Neural-network predictions.

compound & theory & interfacial energy σ [J/m^2] \\
\hline
Si (110)–NbB2 interface & ML-r²SCAN & 1.15 \\
GaN (0001)–Nb3Rh interface & ML-r²SCAN & 0.77 \\
Tm on ZnO(0001) & ML-r²SCAN & -7.10 \\
GaSb (110)–Sc3In interface & ML-r²SCAN & -0.86 \\
ZnO (000-1)–Ag3Sn interface & ML-r²SCAN & 0.88 \\
AlP (001)–PdIn interface & ML-r²SCAN & 0.97 \\
InAlAs2 (001)–OsO2 interface & ML-r²SCAN & -3.01 \\
ScRh on AlGaSb2(001) & ML-r²SCAN & 0.44 \\
VP4 on Si(110) & ML-r²SCAN & 1.04 \\
4H-SiC (0001)–ErAu2 interface & ML-r²SCAN & 1.80 \\
Mo3Si on GaAs(001) & ML-r²SCAN & 1.56 \\
PdSi on AlSb(110) & ML-r²SCAN & 0.44 \\
diamond (110)–Be interface & ML-r²SCAN & 3.65 \\
InP (100)–TaIr3 interface & ML-r²SCAN & 0.97 \\
GaN (0001)–Ti2Ga3 interface & ML-r²SCAN & 0.54 \\
O-terminated diamond (110)–Ti5Ge3 interface & ML-r²SCAN & -3.89 \\
YSe on AlAs(001) & ML-r²SCAN & 0.03 \\
β-Ga2O3 (001)–TaCo3 interface & ML-r²SCAN & 1.60 \\
ZrNi3 on SiGe(110) & ML-r²SCAN & 0.40 \\
VNi2 on BeTe(001) & ML-r²SCAN & 1.40 \\
AlGaN2 (10-10)–ErSb interface & ML-r²SCAN & 0.80 \\
CdZnTe2 (110)–WIr interface & ML-r²SCAN & 1.55 \\
ZnO (0001)–TaC interface & ML-r²SCAN & -1.82 \\
ZnSe (001)–Mg2La interface & ML-r²SCAN & -1.97 \\
SiGe (110)–YIr2 interface & ML-r²SCAN & 0.09 \\
4H-SiC (000-1)–TiGe2 interface & ML-r²SCAN & 1.63 \\
3C-SiC (100)–PtTe2 interface & ML-r²SCAN & 1.45 \\
AlGaAs2 (001)–Pt2Ge interface & ML-r²SCAN & 0.23 \\
BAs (110)–Sc3RuC4 interface & ML-r²SCAN & 0.01 \\
α-Ga2O3 (11-20)–VNi3 interface & ML-r²SCAN & -0.05 \\
GaAs (110)–ReSi interface & ML-r²SCAN & 1.61 \\
Hf5Ge3 on Ge(001) & ML-r²SCAN & 0.81 \\